Approximate values from a learned model for materials that may not exist (not simulated directly).

With ML-r2SCAN, we obtain for CaNaBiF6 [P42nm] an estimated direct gap Eg,dir with spin-orbit coupling included of 4.71 eV. With ML-r2SCAN+rVV10, we obtain for C14H10O4Ca [P-1, no. 2] an estimated direct gap Eg,dir with spin-orbit coupling included of 3.60 eV. With ML-HSE06, we obtain for Ba2MgTe3 [Pnma, no. 62] an estimated direct gap Eg,dir with spin-orbit coupling included of 2.03 eV. With ML-HSE06, we obtain for Sr8CuMoO13 [C2/c, no. 15] an estimated direct gap Eg,dir with spin-orbit coupling included of 1.83 eV. Calculations on Na3ZrAt2PbCl7 [C2/c, no. 15] with ML-r2SCAN+rVV10 yield an estimated direct gap Eg,dir with spin-orbit coupling included of 2.16 eV. Calculations on Bi2Te2Se [I4/mmm, no. 139] with ML-HSE06 yield an estimated direct gap Eg,dir with spin-orbit coupling included of 0.11 eV. With ML-HSE06, we obtain for Rb2Li2SiS4 [C222, no. 21] an estimated direct gap Eg,dir with spin-orbit coupling included of 4.37 eV. With ML-r2SCAN, we obtain for BaRaHf2Ta4O16 [P-1] an estimated direct gap Eg,dir with spin-orbit coupling included of 4.02 eV. With ML-HSE06, we obtain for Pb6(I2O6)(IO3)2Br4 [C2/m] an estimated direct gap Eg,dir with spin-orbit coupling included of 3.38 eV. Calculations on K4NaInS4 [I222, no. 23] with ML-r2SCAN+rVV10 yield an estimated direct gap Eg,dir with spin-orbit coupling included of 2.94 eV. With ML-HSE06, we obtain for RhSiTe [P21/c, no. 14] an estimated direct gap Eg,dir with spin-orbit coupling included of 1.10 eV. With ML-HSE06, we obtain for Zn3In2Fe2Si2S10 [P-1] an estimated direct gap Eg,dir with spin-orbit coupling included of 2.41 eV. With ML-HSE06, we obtain for Li2RaCaBr6 [R3] an estimated direct gap Eg,dir with spin-orbit coupling included of 5.67 eV. With ML-HSE06, we obtain for Ac2NBr3 [Ibam, no. 72] an estimated direct gap Eg,dir with spin-orbit coupling included of 4.10 eV. Calculations on Ba2YSbO6 [P21/c, no. 14] with ML-GW (G0W0@r2SCAN) yield an estimated direct gap Eg,dir with spin-orbit coupling included of 6.52 eV. Calculations on MgSiSeO6 [P-31c, no. 163] with ML-r2SCAN yield an estimated direct gap Eg,dir with spin-orbit coupling included of 3.80 eV. Calculations on ScBi2InO6 [P21/c, no. 14] with ML-HSE06 yield an estimated direct gap Eg,dir with spin-orbit coupling included of 3.68 eV. Calculations on ordered Sn0.8Ge0.2S [I4, no. 79] with ML-HSE06 yield an estimated direct gap Eg,dir with spin-orbit coupling included of 0.55 eV. With ML-r2SCAN+rVV10, we obtain for AgIn3As2Te2 [P-4m2, no. 115] an estimated direct gap Eg,dir with spin-orbit coupling included of 0.07 eV. Calculations on Ag2Ta2(As2O7)3 [P63/m, no. 176] with ML-HSE06 yield an estimated direct gap Eg,dir with spin-orbit coupling included of 3.63 eV. Calculations on ordered CuIn0.5Ga0.5Se0.5S1.5 [P1, no. 1] with ML-HSE06 yield an estimated direct gap Eg,dir with spin-orbit coupling included of 1.44 eV. Calculations on Rb2CdZn2Se4 [C2/m, no. 12] with ML-HSE06 yield an estimated direct gap Eg,dir with spin-orbit coupling included of 2.26 eV. Calculations on Rb2Cd3Br8 [C2/m, no. 12] with ML-r2SCAN+rVV10 yield an estimated direct gap Eg,dir with spin-orbit coupling included of 3.51 eV. Calculations on Y2Se2Po [Cmcm, no. 63] with ML-GW (G0W0@r2SCAN) yield an estimated direct gap Eg,dir with spin-orbit coupling included of 1.95 eV.